tetragonal AlCrGe₂N₂O₂ [P4/mmm, tetragonal]
functional: ML-HSE06 hybrid DFT
predicted E_gap: 0.00 eV

tetragonal Ba₂GaLa₂N₇Zr₂ [I-4, tetragonal]
functional: ML-HSE06 hybrid DFT
predicted E_gap: 2.87 eV

Li9Mg2AlNF13 [I4/mmm]
functional: ML-HSE06 hybrid DFT
predicted E_gap: 4.57 eV

monoclinic Ba₃Hf₂O₉V [C2/m, monoclinic]
functional: ML-HSE06 hybrid DFT
predicted E_gap: 2.73 eV

monoclinic Cl₁₁La₆Pd [C2/m, monoclinic]
functional: ML-HSE06 hybrid DFT
predicted E_gap: 0.36 eV

triclinic Ba₇N₂₄ScW₈ [P1, triclinic]
functional: ML-HSE06 hybrid DFT
predicted E_gap: 0.93 eV

SrSb2S4 [P21/c]
functional: ML-HSE06 hybrid DFT
predicted E_gap: 2.13 eV

VH2P3O10 [P212121]
functional: ML-HSE06 hybrid DFT
predicted E_gap: 3.40 eV

monoclinic Ca₂MgO₆Rh [P2₁/c, monoclinic]
functional: ML-HSE06 hybrid DFT
predicted E_gap: 1.30 eV

C5H5NO4S [Pc]
functional: ML-HSE06 hybrid DFT
predicted E_gap: 4.90 eV

cubic Ca₂F₅Mg₂NaO₂ [P2₁3, cubic]
functional: ML-HSE06 hybrid DFT
predicted E_gap: 5.87 eV

Mg2NbAl5CoPt [P-421m]
functional: ML-HSE06 hybrid DFT
predicted E_gap: 0.00 eV

rhombohedral La₄O₁₃Si₃Sr [R-3, rhombohedral]
functional: ML-HSE06 hybrid DFT
predicted E_gap: 6.52 eV

monoclinic InLu₂NpO₆ [P2₁/c, monoclinic]
functional: ML-HSE06 hybrid DFT
predicted E_gap: 2.26 eV

trigonal AlSn₂YZn [P3m1, trigonal]
functional: ML-HSE06 hybrid DFT
predicted E_gap: 0.00 eV

monoclinic B₂Ca₁₂Mn₃N₁₁ [P2₁/c, monoclinic]
functional: ML-HSE06 hybrid DFT
predicted E_gap: 0.85 eV

triclinic In₂K₈Na₂OS₇ [P1, triclinic]
functional: ML-HSE06 hybrid DFT
predicted E_gap: 3.27 eV

triclinic AsB₂F₃S₄ [P-1, triclinic]
functional: ML-HSE06 hybrid DFT
predicted E_gap: 2.63 eV

monoclinic LuO₄Sc [C2/c, monoclinic]
functional: ML-HSE06 hybrid DFT
predicted E_gap: 5.51 eV

orthorhombic Al₉Ge₉H₃K₁₂O₄₁Pd [F222, orthorhombic]
functional: ML-HSE06 hybrid DFT
predicted E_gap: 3.96 eV

C14H10N4O3 [P-1]
functional: ML-HSE06 hybrid DFT
predicted E_gap: 2.72 eV

tetragonal In₂KRbTe₄ [I422, tetragonal]
functional: ML-DD-RSH-CAM with spin-orbit coupling
predicted E_gap: 1.97 eV

tetragonal Ba₂KNb₃O₁₀ [P4/mmm, tetragonal]
functional: ML-GW (G0W0@HSE06)
predicted E_gap: 3.62 eV

orthorhombic I₁₄In₂Mn₇O₄₅ [Ama2, orthorhombic]
functional: ML-HSE06 hybrid DFT
predicted E_gap: 2.06 eV